# Surrogate-model predictions for materials that may not exist (not first-principles results)

* Zn0.875Mg0.125O/GaN (substrate: ZnO(10−10)): ML-HSE06+SOC (remark: this method failed a lab check) hole barrier from the first layer into the second -0.09 eV
* In0.125Al0.4375Ga0.4375As/GaP0.4375As0.5625 (substrate: GaAs(001)): ML-HSE06+SOC (remark: this method failed a lab check) hole barrier from the first layer into the second -0.06 eV
* ZnS0.1875Se0.25Te0.5625/AlP0.125As0.875 (substrate: In0.1875Ga0.8125As(001)): ML-HSE06+SOC (remark: this method failed a lab check) hole barrier from the first layer into the second 0.26 eV
* Ga0.8125In0.1875Sb/MgTe0.625Se0.375 (substrate: ZnTe(001)): ML-HSE06+SOC (remark: this method failed a lab check) hole barrier from the first layer into the second 1.63 eV
* Ga0.25Al0.75As/GaAs (substrate: GaAs(110)): ML-HSE06+SOC (remark: this method failed a lab check) hole barrier from the first layer into the second -0.44 eV
* MgS0.8125Te0.1875/Al0.9375Ga0.0625As on GaAs(001): ML-HSE06+SOC (remark: this method failed a lab check) hole barrier from the first layer into the second -1.02 eV
* In0.125Ga0.875As0.8125P0.1875/AlAs0.6875Sb0.3125 on Al0.4375Ga0.5625As(001): ML-HSE06+SOC (remark: this method failed a lab check) hole barrier from the first layer into the second -0.10 eV
* MgSe/In0.6875Al0.3125As0.6875P0.3125 (substrate: InP(001)): ML-HSE06+SOC (remark: this method failed a lab check) hole barrier from the first layer into the second -1.61 eV
* Hg0.3125Zn0.625Cd0.0625S0.625Se0.375/Ge0.34375Si0.65625 (substrate: GaAs(001)): ML-HSE06+SOC (remark: this method failed a lab check) hole barrier from the first layer into the second -0.95 eV
* Ga0.5Al0.5As/Ga0.8125In0.1875As (substrate: GaAs0.5P0.5(001)): ML-HSE06+SOC (remark: this method failed a lab check) hole barrier from the first layer into the second -0.38 eV
* In0.5625Al0.1875Ga0.25As0.625P0.375/Si0.09375Ge0.78125Sn0.125 (substrate: InP(110)): ML-HSE06+SOC (remark: this method failed a lab check) hole barrier from the first layer into the second -0.84 eV
* Al0.875In0.125N/In0.3125Al0.1875Ga0.5N (substrate: AlN(0001)): ML-HSE06+SOC (remark: this method failed a lab check) hole barrier from the first layer into the second -0.76 eV
* Hg0.3125Zn0.5Mg0.1875Se/GaAs (substrate: InP0.9375Sb0.0625(001)): ML-HSE06+SOC (remark: this method failed a lab check) hole barrier from the first layer into the second -0.85 eV
* Ga0.625In0.375As/Al0.875In0.125As (substrate: In0.375Al0.625As(001)): ML-HSE06+SOC (remark: this method failed a lab check) hole barrier from the first layer into the second 0.42 eV
* Al0.125Ga0.875Sb/Hg0.5Cd0.5Se on In0.5Al0.5As(001): ML-HSE06+SOC (remark: this method failed a lab check) hole barrier from the first layer into the second 1.06 eV
* In0.625Al0.25Ga0.125P/AlSb0.4375As0.5625 (substrate: InP(001)): ML-HSE06+SOC (remark: this method failed a lab check) hole barrier from the first layer into the second -0.39 eV
* ZnSe0.0625S0.9375/Al0.3125Ga0.6875As0.875P0.125 (substrate: GaAs(001)): ML-HSE06+SOC (remark: this method failed a lab check) hole barrier from the first layer into the second -1.13 eV
* In0.875Al0.125As/In0.1875Al0.8125As0.8125Sb0.1875 on InP(001): ML-HSE06+SOC (remark: this method failed a lab check) hole barrier from the first layer into the second 0.20 eV
* ZnSe0.875S0.125/Si0.28125Ge0.625Sn0.09375 (substrate: InAs(001)): ML-HSE06+SOC (remark: this method failed a lab check) hole barrier from the first layer into the second -1.22 eV
* GaP0.375As0.625/Sn0.0625Ge0.9375 (substrate: Si(110)): ML-HSE06+SOC (remark: this method failed a lab check) hole barrier from the first layer into the second -0.96 eV
* MgTe0.8125Se0.1875/MgTe (substrate: CdTe(001)): ML-HSE06+SOC (remark: this method failed a lab check) hole barrier from the first layer into the second 0.00 eV
* Ge0.3125Si0.6875/Mg0.3125Cd0.6875S (substrate: Si0.5Ge0.5(001)): ML-HSE06+SOC (remark: this method failed a lab check) hole barrier from the first layer into the second 1.62 eV
* MgSe0.4375S0.5625/ZnTe0.5Se0.5 (substrate: ZnSe(001)): ML-HSE06+SOC (remark: this method failed a lab check) hole barrier from the first layer into the second -1.84 eV
* In0.25Ga0.75As0.0625P0.9375/Ga0.25Al0.75As (substrate: GaAs(001)): ML-HSE06+SOC (remark: this method failed a lab check) hole barrier from the first layer into the second 0.06 eV